Estimated by a model fitted to DFT

Q: What does ML-HSE06 give for a Te atom occupying a C site next to a C vacancy in diamond (remark: shallow levels aren't counted)?
A: The +1/0 ionization level above the VBM is 1.87 eV.

Task: estimate the estimated HSE06 result for Cd at a site normally held by Zn directly beside As on the Zn sublattice in zinc-blende ZnSe (remark: shallow levels aren't counted).
Answer: transition level above valence band (+1/0) 1.68 eV